# Neural-network predictions (not first-principles results)

Calculations on Pnnm FeP2(010) on R-3m SnSb2Te4(0001) with ML-r2SCAN+rVV10 (remark: this method failed a lab check) yield a separation work of 0.42 J m⁻². Calculations on the junction between InxAl1−xP (x = 0.1875) and In0.0625Al0.625Ga0.3125As, pseudomorphic on In0.125Ga0.875As(001) with ML-HSE06 with spin–orbit coupling (remark: this method failed a lab check) yield a hole barrier from In0.1875Al0.8125P into In0.0625Al0.625Ga0.3125As of -0.46 eV. Calculations on the interface between Ta(110) and LiYF4(112) with ML-r2SCAN+rVV10 (remark: this method failed a lab check) yield an ideal work of separation (W_sep) of 0.77 J m⁻². With ML-HSE06, we obtain for the Ca3Y3AlBi2O12(10-1) surface (P2_1/m, No. 11) (from the bulk band edges) an ionisation energy of 5.07 eV. With ML-PBEsol, we obtain for the FePd3(0001) surface (P6_3/mmc, No. 194) a work function φ of 5.05 eV. Calculations on AuSbS2 (P3m1) with ML-r2SCAN yield a predicted band gap Eg of 1.11 eV. Calculations on ZnS0.0625Te0.9375/InP on InAs0.6875P0.3125(001) with ML-HSE06 with spin–orbit coupling (remark: this method failed a lab check) yield a hole barrier from ZnS0.0625Te0.9375 into InP of 0.25 eV. With ML-r2SCAN, we obtain for Tb3HfGa3BiPt3 (P4mm) (remark: 4f levels left out) a predicted band gap Eg of 0.00 eV. With ML-r2SCAN, we obtain for amorphous Al2O3-La2O3-SiO2-TiO2 (25.6 mol% Al2O3, 24.8 mol% La2O3 and 7.5 mol% TiO2, balance SiO2) (remark: a learned potential made the glass) an energy of formation of -3.32 eV/atom. With an ML model of a learned potential, we obtain for amorphous Si63As26S11 a mass per unit volume of 3.41 g/cm3. With ML-r2SCAN+U and HSE06, we obtain for Sr3BePtO6 (R-3c, No. 167) a total (electronic + ionic) dielectric constant of 12.2. Calculations on cubic CdSe(110) deposited on trigonal Se(10-10) with ML-r2SCAN+rVV10 (remark: this method failed a lab check) yield a separation work of 0.23 J m⁻². With ML-HSE06, we obtain for KNaBa7Al12O24Te (R3m, No. 160) an ε_inf of 3.18. With ML-r2SCAN, we obtain for Ba6Bi2S9 (C2/c, No. 15) an electronic contribution to the dielectric constant from r2SCAN of 5.62. Calculations on LaC2IO6 (C2/c, No. 15) with ML-r2SCAN yield an ε_inf of 3.33. With ML-r2SCAN and HSE06, we obtain for Y8RhSi2O14 (C2, No. 5) an ε_inf of 4.63. Calculations on CoAl(110) on SnO(001) (litharge structure) with ML-r2SCAN+rVV10 with HSE06 band edges yield a Schottky barrier to the conduction band of -0.23 eV. With an ML model of the study of adsorption in HSE06+D4 (starting from r2SCAN's structures), we obtain for the (110) surface of Y3RuCo2 (P4/mmm) an adsorption energy E_ads of COOH calculated using HSE06 with the D4 dispersion correction of -3.03 eV. Calculations on CsTlAg2Cl4 (I222, No. 23) with ML-r2SCAN+rVV10 yield a hole effective mass of 0.85 m_0. Calculations on O in Al at 550 K with ML-r2SCAN yield a GB segregation free energy of -0.33 eV. Calculations on Ni(001) on Nb2O5(100) (B-type pentoxide structure) with ML-r2SCAN+rVV10 (remark: this method failed a lab check) yield an ideal work of separation (W_sep) of 1.61 J m⁻². With ML-r2SCAN, we obtain for the Sc5Zn8Au12(10-11) surface (P-31m, No. 162) a surface energy of 1.16 J m⁻². Calculations on the Ag(110)–ML GaTe interface with ML-r2SCAN+rVV10 with HSE06 band edges (remark: this method failed a lab check) yield a Schottky barrier to the conduction band of 0.39 eV. With ML-r2SCAN+rVV10 with HSE06 band edges, we obtain for I41/amd TbPO4(100) on P63/m Ba4Ta2O9(0001) (remark: 4f levels left out) a hole barrier from TbPO4 into Ba4Ta2O9 of -3.03 eV. Calculations on ScYO3 (P6_3cm, No. 185) with ML-r2SCAN yield an isotope-pure κph at T = 300 K, averaged over directions (BTE, r2SCAN) of 8.5 W m-1 K-1. With ML-r2SCAN, we obtain for amorphous TiO2-MgO-SiO2 (35 mol% MgO and 29 mol% SiO2, balance TiO2) (remark: a learned potential made the glass) a predicted electronic band gap taking tail states into account of 3.13 eV. With ML-r2SCAN+rVV10 with HSE06 band edges, we obtain for vanadium replacing copper in Cu2FeGeTe2Se2 (C2, No. 5) (remark: further charges may be stable) a donor level (0/+) above Ev of 0.83 eV. Calculations on monolayer PdS2 on ZrSiS with ML-r2SCAN+rVV10 yield an unrelaxed W_sep of 0.29 J m⁻². Calculations on the HfN/Si(111) metal-semiconductor junction, with Se segregation with ML-r2SCAN yield an interface energy of 0.92 J m⁻². Calculations on the Ru(10-10)–ML PdSe2 interface with ML-r2SCAN+rVV10 with HSE06 band edges (remark: this method failed a lab check) yield a Schottky barrier to the conduction band of 1.16 eV. With ML-r2SCAN, we obtain for Y4CdS7 (Cm, No. 8) (remark: without LO-TO splitting) a highest Γ-point phonon frequency of 333 cm⁻¹. Calculations on the Hg3CdS4(120) surface (Pmn2_1, No. 31) with ML-r2SCAN+rVV10 yield an ionisation energy of 5.79 eV.